Estimates, from a fitted model

Columns: ML-estimated enthalpy of formation ΔH_f [eV/at.]; ML-estimated Debye temperature [kelvins]
Yb₃Zr₁₅Si₂Ge₉ is -0.91 355
lithium yttrium chloride (LiYCl₄) is -2.45 242
CrAsO₄ is -1.83 542
Yb3SeO [Pnma] is -2.10 235
Ge₇Fe₆ is -0.11 395
Dy2Ag9Sb3As2 is -0.34 185
C₃N is 0.19 520
KNdO2 is -2.93 370
Er5Sb4 is -1.12 218
Mn₃Pt₂ intermetallic [P-3m1, no. 164] is -0.44 314
Cs₃Zn₃BN₄ is -0.42 215
cesium ruthenium fluoride (Cs₂RuF₆) is -2.56 174
bismuth gadolinium cobalt oxide (Bi₀.₀₈Gd₀.₉₂CoO₂.₉₆₈) [Pnma, no. 62] is -2.53 455
TbP₃F₁₈ is -3.08 234
Mo₁.₂Pd₀.₈ intermetallic is -0.09 371
B₄Ru is -0.22 805
zirconium mercury selenide (Zr₃HgSe₇) is -1.26 202
GeAu2 [P-62m] is 0.00 157
La7YbTe12 is -1.75 196
iron mercury nitride (Fe₃Hg₃N₅) is 0.14 271
BiN₅O₉ is -0.29 213
In4Si3O12 is -2.50 504
Ca3O4 is -2.89 549
copper tin sulfide (Cu₈SnS₆) is -0.31 269
Zn6FeN5 is -0.24 445
Ba₆As₄O₉ is -2.42 251
Y0.4Nd0.6CoO2.985 is -2.60 502
molybdenum oxide (Mo₁₃O₂₀) is -1.92 499
TmYb₃O₄Cl₄ is -3.41 257
Ba₄Na₆ZnAs₂Se₅ is -1.38 234
manganese silicide (Mn₄Si) is -0.21 485
HfPd2 is -0.82 234